A fitted model's guesses for possibly hypothetical materials.

When a neutral missing Ge atom (VGe) in orthorhombic Li2GeSe3 (space group Imm2) (Ge-rich) is calculated with ML-r2SCAN+rVV10, the formation energy is 2.2 eV.
We ran ML-r2SCAN on a neutral missing Tb atom (VTb) in monoclinic Tb2Ir2Ra (space group C2/c) (Tb-rich) and found that its formation energy is 2.9 eV.
When a neutral In vacancy in In6TiO8 (space group Fm-3m) (In-rich) is calculated with ML-r2SCAN, the formation energy is 1.4 eV.
We ran ML-r2SCAN on a neutral missing Mg atom (VMg) in monoclinic MgSc2S4 (space group P2/m) (Mg-rich) and found that its formation energy is 5.6 eV.
When a neutral missing N atom (VN) in orthorhombic HfZr5Sc4BN8 (space group Pmm2) (N-rich) is calculated with ML-r2SCAN, the formation energy is 4.0 eV.
When a neutral missing Ni atom (VNi) in rhombohedral Ni3SeO6 (space group R3) (Ni-rich) is calculated with ML-r2SCAN+U, the formation energy is 4.0 eV.
When a neutral missing Ge atom (VGe) in tetragonal InFe2Ge2 (space group I4/mmm) (Ge-rich) is calculated with ML-r2SCAN, the formation energy is 1.1 eV.
We ran ML-r2SCAN on a neutral missing Co atom (VCo) in tetragonal Co2RuAlC (space group P4/mmm) (Co-rich) and found that its formation energy is 1.0 eV.
When a neutral Ni vacancy in Ni3Cu (space group Pm-3m) (Ni-rich) is calculated with ML-r2SCAN, the formation energy is 1.4 eV.
When a neutral missing As atom (VAs) in monoclinic AsTe2 (space group P21) (As-rich) is calculated with ML-r2SCAN+rVV10, the formation energy is 0.9 eV.
We ran ML-r2SCAN+rVV10 on a neutral missing Ag atom (VAg) in monoclinic Ag2In2SeS3 (space group C2) (Ag-rich) and found that its formation energy is 0.9 eV.
When a neutral N vacancy in La2GaN3 (space group Cmc21) (N-rich) is calculated with ML-r2SCAN, the formation energy is 2.2 eV.
We ran ML-r2SCAN on a neutral missing Al atom (VAl) in trigonal SrAgAlF6 (space group P-31c) (Al-rich) and found that its formation energy is 12.5 eV.
We ran ML-r2SCAN+U on a neutral missing Y atom (Va(Y)) in pyrochlore Y2V2O7 (Y-rich) and found that its formation energy is 8.1 eV.
When a neutral O vacancy in RaZnC(PO4)2 (space group P-1) (O-rich) is calculated with ML-r2SCAN+U, the formation energy is 4.2 eV.
We ran ML-r2SCAN on a neutral missing Ga atom (VGa) in tetragonal CaPd2Ga2 (space group I4/mmm) (Ga-rich) and found that its formation energy is 1.6 eV.